Approximate values from a learned model (not simulated directly).

Calculations on Al2Ba10Hf3S30Sc5 in C2 with ML-r2SCAN+rVV10 yield a minimum reflectance of the dip of 18.4 %. With ML-r²SCAN, we obtain for SrY2Ge6 in P6/mmm a lowest of the three principal unscreened plasma energies of 4.10 eV. With ML-r²SCAN, we obtain for GaPZr in Pnma a Debye temperature from the mean phonon frequency of 392 K. With ML-r2SCAN+rVV10 with HSE06 band edges, we obtain for an indium-for-lead substitution in Mg2PbSe4 in Pnma (in the growth limit that most favours this defect) (remark: further charges may be stable) an E_form at the VBM (q = -1) of 1.08 eV.